TiTe$_2$/monolayer MoSi$_2$N$_4$ was studied in ML-r²SCAN+rVV10 with HSE06 band edges (remark: this method failed a lab check), where its electron barrier height equals 1.36 eV.
Within ML-r²SCAN+rVV10 with HSE06 band edges, Nb(110)/monolayer WSi$_2$N$_4$ (remark: this method failed a lab check) is found to have an electron barrier height of 0.53 eV.
Ni(100)/monolayer antimonene was studied in ML-r²SCAN+rVV10 with HSE06 band edges (remark: this method failed a lab check), where its electron barrier height equals 0.94 eV.
Within ML-r²SCAN+rVV10 with HSE06 band edges, WSi$_2$(110)/monolayer PtS$_2$ (remark: this method failed a lab check) is found to have an electron barrier height of 1.09 eV.
Within ML-r²SCAN+rVV10 with HSE06 band edges, monolayer BiOBr on PdBi2 (remark: this method failed a lab check) is found to have an electron barrier height of -0.44 eV.
monolayer BiOBr on V(110) was studied in ML-r²SCAN+rVV10 with HSE06 band edges (remark: this method failed a lab check), where its electron barrier height equals -0.59 eV.
Ru(10$\bar{1}$0)/monolayer ZrNCl was studied in ML-r²SCAN+rVV10 with HSE06 band edges (remark: this method failed a lab check), where its electron barrier height equals 0.09 eV.
Within ML-r²SCAN+rVV10 with HSE06 band edges, Pb(100)/monolayer Sb$_2$Te$_3$ (remark: this method failed a lab check) is found to have an electron barrier height of -0.22 eV.
Within ML-r²SCAN+rVV10 with HSE06 band edges, monolayer α-In2Se3 (tetrahedral In down) on Co(0001) (remark: this method failed a lab check) is found to have an electron barrier height of 0.14 eV.
Within ML-r²SCAN+rVV10 with HSE06 band edges, monolayer WSe2 on Hf(0001) (remark: this method failed a lab check) is found to have an electron barrier height of 0.71 eV.
TiN(100)/monolayer PdS$_2$ was studied in ML-r²SCAN+rVV10 with HSE06 band edges (remark: this method failed a lab check), where its electron barrier height equals 0.55 eV.
Within ML-r²SCAN+rVV10 with HSE06 band edges, NiSi$_2$(110)/monolayer Bi$_2$Se$_3$ (remark: this method failed a lab check) is found to have an electron barrier height of -0.69 eV.
Within ML-r²SCAN+rVV10 with HSE06 band edges, ZrSiS/monolayer MoSi$_2$N$_4$ (remark: this method failed a lab check) is found to have an electron barrier height of 1.26 eV.
Within ML-r²SCAN+rVV10 with HSE06 band edges, NbS$_2$/monolayer ZrSe$_3$ (remark: this method failed a lab check) is found to have an electron barrier height of 1.13 eV.
Within ML-r²SCAN+rVV10 with HSE06 band edges, AuAl$_2$(111)/monolayer phosphorene (remark: this method failed a lab check) is found to have an electron barrier height of 0.42 eV.
Sb(01$\bar{1}$2)/monolayer MoSSe (S side down) was studied in ML-r²SCAN+rVV10 with HSE06 band edges (remark: this method failed a lab check), where its electron barrier height equals 0.24 eV.